| compound | space group | method | unscreened free-electron (Drude) plasma energy [eV] |
|---|---|---|---|
| Ga3Mg3C | C2 | ML-r2SCAN | 4.18 |
| Y2IrTe | R3m | ML-r2SCAN+rVV10 | 3.31 |